Estimates, from a fitted model

Columns: ML-estimated forbidden gap [electronvolts]; ML-estimated highest optical phonon frequency [cm⁻¹]; ML-estimated formation enthalpy [eV/atom]; ML-estimated linear thermal expansion coefficient [×10⁻⁶ K⁻¹]; ML-estimated thermal conductivity [W/(m K)]
Li2NaAs, 1.76 361 -0.71 27.1 3.41
Ti0.86Y0.14O1.91, 3.23 848 -3.4 8.1 2.29
SrTi0.69Zr0.31O3, 3.28 777 -3.5 9.8 4.69
SrLiN, 1.41 611 -0.60 14.8 3.42
Hg0.435Cd0.065In2.25Ag0.25Te4, 0.66 190 -0.36 11.1 0.67
Lu2O2.55Pd0.45, 2.00 600 -3.3 9.8 6.9
SnInBO4, 3.18 1277 -2.0 9.9 2.28
Cs2Ge3HgSe8, 2.17 318 -0.64 19.1 0.458
KGaSnS4, 2.81 410 -0.9 19.2 1.36
PdSe0.5S1.5, 0.75 436 -0.27 3.0 17.8
In0.9Ga0.1As, 0.48 237 -0.30 5.5 8.8
Nd0.6La1.4KOsO6, 1.27 764 -2.7 10.6 1.62
Tb(GaSe2)3, 2.12 284 -1.1 10.9 0.79
BiLa3O6, 3.20 571 -3.1 12.9 1.59
TeBi6O12, 2.74 699 -1.2 13.5 1.31
OsGe2, 0.38 304 -0.10 9.3 6.1
VCuNaO4, 2.00 882 -2.0 14.0 2.54
trigonal Ga6S10Pb (P3_121), 2.86 417 -0.9 9.3 1.22
CdSbSe3, 1.42 226 -0.37 14.4 0.68
Lu2Cd0.8Hg0.2S4, 2.28 340 -1.8 6.8 2.49
Cu2AlGeTe4, 0.92 322 -0.28 9.2 3.22
Rb0.6K0.4F, 10.09 205 -2.9 31.1 1.80
In8Ga2Sb13Al3, 0.63 316 -0.19 6.0 3.71
AgTaRb2Se4, 2.26 281 -1.0 26.9 0.65
CrYbSeO6, 2.56 810 -2.1 7.5 4.20
tetragonal Sr1.9Ca0.1NiWO6 (I4/m), 3.16 855 -2.6 10.6 2.89
tetragonal MoCr2S6 (P4_2/mnm), 0.94 440 -0.8 10.1 10.8
Sn2Ge3Pt3Se11, 1.09 270 -0.45 11.5 1.57
PbInS3, 1.36 322 -0.58 13.8 0.78
tetragonal Ba2Ru0.4Fe0.6O4 (I4/mmm), 0.99 687 -2.5 11.7 1.71
LiTiV2BrO5, 1.38 794 -2.6 11.8 3.77
Sm2OF4, 7.14 551 -4.3 14.5 2.28